Estimated by a model fitted to DFT

ML-predicted r²SCAN+rVV10 gives fcc Al(110) on a rhombohedral B(11-20) substrate (remark: this method failed a lab check: work of separation) a work per unit area to separate the interface into two free surfaces of 2.76 J/m^2.

ML-predicted r²SCAN+rVV10 predicts that fluorite-type NiSi2(110) on a rock-salt PaAs(100) substrate has a work per unit area to separate the interface into two free surfaces of 1.85 J/m^2.

ML-predicted r²SCAN+rVV10 predicts that hexagonal PtSn(10-10) on an orthorhombic Co2Si(101) substrate has a work per unit area to separate the interface into two free surfaces of 2.67 J/m^2.

ML-predicted r²SCAN+rVV10 predicts that tetragonal CoPt(100) on a cubic ScAl3(110) substrate has a work per unit area to separate the interface into two free surfaces of 4.01 J/m^2.

ML-predicted r²SCAN+rVV10 predicts that tetragonal MgSiAs2(110) on a trigonal CaZn2As2(10-11) substrate has a work per unit area to separate the interface into two free surfaces of 0.47 J/m^2.

ML-predicted r²SCAN+rVV10 gives tetragonal Pt3Ge(101) on a trigonal AlPO4(10-10) substrate (remark: this method failed a lab check: work of separation) a work per unit area to separate the interface into two free surfaces of 0.67 J/m^2.

ML-predicted r²SCAN+rVV10 gives rhombohedral KLuS2(10-14) on a cubic RuSi(110) substrate a work per unit area to separate the interface into two free surfaces of 0.87 J/m^2.

ML-predicted r²SCAN+rVV10 predicts that TaN(10-10) [P-6m2] on a trigonal CaZn2As2(0001) substrate (remark: this method failed a lab check: work of separation) has a work per unit area to separate the interface into two free surfaces of 0.72 J/m^2.

ML-predicted r²SCAN+rVV10 gives cubic Li2Te(110) on a cubic ZnS(110) substrate a work per unit area to separate the interface into two free surfaces of 0.42 J/m^2.

ML-predicted r²SCAN+rVV10 predicts that orthorhombic NiGe(001) on a hexagonal BeO(10-10) substrate (remark: this method failed a lab check: work of separation) has a work per unit area to separate the interface into two free surfaces of 0.6 J/m^2.

ML-predicted r²SCAN+rVV10 gives tetragonal TaO2(100) on a hexagonal Si3N4(10-10) substrate (remark: this method failed a lab check: work of separation) a work per unit area to separate the interface into two free surfaces of 1.69 J/m^2.

ML-predicted r²SCAN+rVV10 gives Aem2 Ta3S2(010) on I41/amd YSi2(001) a work per unit area to separate the interface into two free surfaces of 0.45 J/m^2.